Compound, Symmetry, System, Method, Frequency at 90% cumulative lattice thermal conductivity [cm-1]
rubidium potassium chromium bromide Rb2KCrBr6, No. 14, 300 K, ML-r2SCAN+rVV10, 73
ordered Ba0.5Ca1.5HOF, No. 5, 300 K, ML-r2SCAN+rVV10, 172
Ba2SiB2Se7, No. 113, 300 K, ML-r²SCAN, 77
NaAsTeO6, No. 163, 300 K, ML-r²SCAN, 240